Estimates, from a fitted model

For each compound: ML-estimated volume per atom V₀ [Å³/atom]; ML-estimated highest zone-center phonon frequency [cm^-1]; ML-estimated heat conductivity [W/m·K]; ML-estimated Debye θ [kelvins]
La5CoH3N9O: 13.29, 2000, 2.30, 350
Na2Cu2Ge4H4O13: 11.37, 2100, 2.75, 390
Ti2Nb2H4S11: 19.04, 1400, 1.57, 270
GeAg: 18.53, 210, 29.5, 230
AsH4C3N2F6: 11.37, 2700, 1.53, 230
Li9Ga3Sb8O29: 10.49, 780, 4.76, 530
TeFeS2Cl5O2: 24.7, 910, 1.00, 160
K3PSeO15: 16.75, 1200, 0.94, 240
K3BSb2: 35.5, 870, 1.42, 160
Ti2Al3Ga4: 15.86, 330, 42.6, 490
Rb2Mn(SeO3)2: 16.46, 800, 1.32, 280
Al2As2H2PbO10: 10.87, 1700, 2.08, 450
Fe0.95Au0.05Co2Ge (Fm-3m): 11.87, 260, 47.6, 410
ZrTe3H12Cl4O6: 14.96, 2600, 1.01, 210
MnBiBrO2: 18.19, 530, 1.34, 220
Ca5Mg2TcMo2O15: 11.72, 820, 2.43, 540
HoCr6Ga0.06Ge5.94: 14.70, 320, 2.91, 460
Zn(SbS3)2 (P42/mnm): 22.7, 400, 1.65, 240
Na5SmSi2NiTe9: 29.4, 380, 0.57, 170
Cd3BCNCl2: 19.77, 1700, 1.91, 220
Cs3Zr7BBr20: 30.5, 430, 0.59, 150
CsV2I3O13: 16.18, 970, 1.05, 250
CsLaTe2: 42.8, 130, 1.22, 150
FeH6C2N1.9Cl0.1O4: 10.47, 3300, 2.04, 340